Estimated by a model fitted to DFT

trigonal TiS2 (0001)/trigonal ThCu2P2 (0001) | ML-r2SCAN+rVV10 | W_sep 0.8 J m-2